A fitted model's guesses (not calculations).

At the ML-r²SCAN level, Ni6CuPb5 (P2/m) shows a plasma frequency of 4.16 eV.
At the ML-HSE06 level, orthorhombic dicalcium aluminate (Pbcm) shows a predicted VBM–CBM gap of 5.42 eV.
According to ML-HSE06 with spin-orbit coupling, triclinic Ca2GaAgGeSeS5 (P-1) has a predicted VBM–CBM gap of 2.68 eV.
According to ML-r2SCAN+rVV10 with HSE06 band edges, CdBr2(0001) [4H polytype] covered by LaLuO3(100), fit 2 has an Ev(LaLuO3) - Ev(CdBr2) of 1.61 eV.